Within ML-DFT-r2SCAN, CaNi<sub>4</sub>Si<sub>2</sub> [No. 136] is found to have a plasma energy of 3.60 eV.